{"formula": "Fe₂VN₃", "sg": "Immm", "xc": "ML-PBEsol", "shear modulus [GPa]": 154}
{"formula": "YTi₄N₅", "sg": "P6₃/mmc", "xc": "ML-PBEsol", "shear modulus [GPa]": 182}
{"formula": "Ba₂Cd₂Th₃ZrO₁₂", "sg": "P4₁", "xc": "ML-r2SCAN", "shear modulus [GPa]": 56}
{"formula": "Na₂MgZnSb₂", "sg": "P4̄m2", "xc": "ML-r2SCAN+rVV10", "shear modulus [GPa]": 22.2}
{"formula": "H2CaSiS4", "sg": "I-42m", "xc": "ML-r2SCAN", "shear modulus [GPa]": 19.2}
{"formula": "Li₁₂Zn₃Si₁₃Ni₆Ge₂", "sg": "P3̄m1", "xc": "ML-r2SCAN", "shear modulus [GPa]": 57}
{"formula": "(NH₄)₂PaF₇", "sg": "P2₁/c", "xc": "ML-r2SCAN+rVV10", "shear modulus [GPa]": 14.4}
{"formula": "Au₅Zn₄Al", "sg": "Pm", "xc": "ML-r2SCAN", "shear modulus [GPa]": 26.5}